Rough figures, taken from calculations and perturbed at random

approximate HSE06 run on α-Al2O3 (R-3c), Si-on-Al substitution adjacent to C at a site normally held by Al finished: ε(+3/+2) above the valence band maximum = -0.11 eV
approximate HSE06 run on 4H-SiC (P63mc), P substituting for C and the Si monovacancy side by side (remark: P_C–v_Si(0) can rearrange into a lower defect; P_C–v_Si can rearrange into a lower defect; v_Si can rearrange into a lower defect) finished: binding energy for P_C(+1) + v_Si(-1) → P_C–v_Si(0) = 2.63 eV
approximate HSE06 run on wurtzite GaN, Ca_Ga substitutional defect in the first coordination shell of one Li atom in an interstitial position finished: binding energy in the neutral charge state = 3.7 eV
approximate HSE06 run on monoclinic ZrO2, substitutional yttrium on the zirconium sublattice finished: transition level above valence band (0/-1) = 0.07 eV
approximate HSE06 run on 2H-AlN, Ca substituting for Al paired with the C-on-N substitution at nearest-neighbour distance finished: binding energy in the neutral charge state = 1.48 eV
approximate HSE06 run on monoclinic HfO2 (P21/c), Zr at a Hf site paired with an extra, interstitial F atom (remark: the host may rearrange around Zr_Hf–F_i(0); Zr_Hf–F_i can rearrange into a lower defect) finished: 0/-1 level relative to the VBM = 1.78 eV
approximate r2SCAN run on Hf0.5Zr0.5O2 in hafnia's polar orthorhombic form, with Hf and Zr in alternate (001) planes, interstitially diffusing Ca [+2] (remark: r2SCAN's barrier changed by +0.34 eV from the smaller supercell to the larger, so it may not be converged in the cell's size) finished: migration energy (along [1 0 0]) = 2.15 eV
approximate HSE06 run on Si, substitutional B on the Si sublattice diffusing with a Si vacancy in the -1 charge state, diamond-cubic, unpaired electrons: 2 finished: migration barrier (in all three dimensions) = 2.21 eV
approximate HSE06 run on beta-Ga2O3 (C2/m), complex of Cl on the O site and a H atom at an interstitial site finished: energy released by the reaction Cl_O(+1) + H_i(+1) → Cl_O–H_i(+2) = -0.44 eV